{"formula": "Cd2SiTe2S2", "sg": "C2", "xc": "ML-DFT (r2SCAN)", "ε_∞ (r2SCAN)": 6.79}
{"formula": "InP(001)–NbIr interface", "xc": "ML-DFT (r2SCAN)", "interface energy [J/m2]": 0.52}